Surrogate-model predictions

* film of cubic PrB6 (111) on trigonal ZrTe2 (0001): estimated r2SCAN+rVV10 work of separation 0.45 J/m²
* film of tetragonal TaMoN (001) on matlockite-type CaHBr (001): estimated r2SCAN+rVV10 (remark: this method failed a lab check: work of separation) work of separation 0.4 J/m²
* film of orthorhombic perovskite BaPbO3 (110) on 4H SiC (0001)B: estimated r2SCAN+rVV10 work of separation 3.46 J/m²
* film of monoclinic TaAs2 (20-1) on orthorhombic Ag2BaSnS4 (001): estimated r2SCAN+rVV10 (remark: this method failed a lab check: work of separation) work of separation 0.82 J/m²
* RuAl (110) coating on HfC (001): estimated r2SCAN+rVV10 (remark: this method has passed no lab check, and failed one on pairs that react) work of separation 3.14 J/m²
* film of tetragonal Bi2O2Se (112) on tetragonal BiOI (001): estimated r2SCAN+rVV10 work of separation 0.3 J/m²
* film of monoclinic Ta6S (001) on orthorhombic Si2N2O (100): estimated r2SCAN+rVV10 (remark: this method failed a lab check: work of separation) work of separation 3.6 J/m²
* film of β-Co (111) on monoclinic ScNbO4 (010): estimated r2SCAN+rVV10 (remark: this method failed a lab check: work of separation) work of separation 1.11 J/m²
* film of rhombohedral Bi3Se4 (0001) on HfO2 (010) [Pbca]: estimated r2SCAN+rVV10 (remark: this method failed a lab check: work of separation) work of separation 0.68 J/m²
* film of A15 W (110) on face-centered cubic Au (110): estimated r2SCAN+rVV10 work of separation 4.13 J/m²
* Pmmn CuTe(001) on P42/nmc Nb4O5(201): estimated r2SCAN+rVV10 work of separation 0.84 J/m²
* Pm-3m KZnF3(100) on Pnma CsPbBr3(010): estimated r2SCAN+rVV10 work of separation 0.82 J/m²
* P6/mmm ThIr5(10-10) on Pnnm FeAs2(001): estimated r2SCAN+rVV10 (remark: this method failed a lab check: work of separation) work of separation 3.38 J/m²
* I4/mcm BaTe2(101) on P63mc BeO(10-10): estimated r2SCAN+rVV10 work of separation 0.44 J/m²
* film of cubic AlAs (110) on trigonal CaMg2As2 (10-11): estimated r2SCAN+rVV10 work of separation 0.52 J/m²
* Pm-3m HoMg(110) on P-31m Ta2N(11-2-1): estimated r2SCAN+rVV10 work of separation 3.02 J/m²
* film of cubic LaPb3 (100) on α-Al (111): estimated r2SCAN+rVV10 work of separation 1.55 J/m²
* I4/m Hf5Te4(110) on Pnma Cd2GeAs4(001): estimated r2SCAN+rVV10 (remark: this method failed a lab check: work of separation) work of separation 1.05 J/m²
* I41md TaP(001) on P21212 Pd7Se4(110): estimated r2SCAN+rVV10 work of separation 4.13 J/m²
* film of cubic LaPt2 (111) on cubic ScPd3 (111): estimated r2SCAN+rVV10 work of separation 3.26 J/m²
* film of cubic ZrO2 (111) on tetragonal RbN3 (100): estimated r2SCAN+rVV10 work of separation 0.58 J/m²
* film of CsCl-type PrMg (100) on tetragonal CuInSe2 (110): estimated r2SCAN+rVV10 (remark: this method failed a lab check: work of separation) work of separation 2.04 J/m²
* film of face-centered cubic Au (100) on tetragonal MoB (001): estimated r2SCAN+rVV10 work of separation 2.76 J/m²
* film of tetragonal Ti5Te4 (110) on trigonal PtS2 (0001): estimated r2SCAN+rVV10 (remark: this method failed a lab check: work of separation) work of separation 0.53 J/m²
* film of tetragonal Pt2Si (100) on rhombohedral Bi (0001): estimated r2SCAN+rVV10 work of separation 1.2 J/m²
* film of CrSi2-type NbGe2 (0001) on face-centered cubic Pd (111): estimated r2SCAN+rVV10 work of separation 4.08 J/m²
* film of orthorhombic Gd3GaO6 (110) on TiO2 (101) [I41/amd]: estimated r2SCAN+rVV10 work of separation 1.57 J/m²
* film of tetragonal TiSb2 (112) on orthorhombic FeSe2 (001): estimated r2SCAN+rVV10 (remark: this method failed a lab check: work of separation) work of separation 1.99 J/m²
* film of hexagonal ZrB2 (0001) on trigonal ZrS2 (0001): estimated r2SCAN+rVV10 (remark: this method failed a lab check: work of separation) work of separation 2.51 J/m²
* film of orthorhombic V2C (010) on cubic CaF2 (111): estimated r2SCAN+rVV10 (remark: this method failed a lab check: work of separation) work of separation 1.27 J/m²
* Cmcm ZrTe5(010) on Fm-3m LuS(100): estimated r2SCAN+rVV10 work of separation 0.74 J/m²
* film of face-centered cubic Ag (100) on hexagonal VP (10-10): estimated r2SCAN+rVV10 work of separation 1.82 J/m²